monoclinic Cs2 F6 Si1 (space group #15) by ML-r²SCAN0 => static dielectric constant κ 5.56
orthorhombic B4 Be1 Cr3 Si1(110) (space group #44) by ML-RPBE => RPBE adsorption energy of OH -0.70 eV